Estimates, from a fitted model

For each compound: ML-estimated C11 [gigapascals]; ML-estimated Debye temperature θ_D [kelvins]; ML-estimated highest optical phonon frequency [wavenumbers]; ML-estimated thermal conductivity k [W/(cm K)]; ML-estimated elastic modulus [GPa]
HoTeF = 120 231 315 0.0284 75
Co₂O₃ = 390 619 675 0.172 295
MnIn2Ag = 80 192 159 0.234 61
CeTaFe₁₁ = 200 354 350 0.104 183
Lu₄MgCu [F-43m] = 80 190 205 0.116 68
Ca3PF3 = 140 479 363 0.0394 104
Li₅O₅Cl = 79 516 906 0.0232 64
CaIF = 66 207 343 0.0233 36.2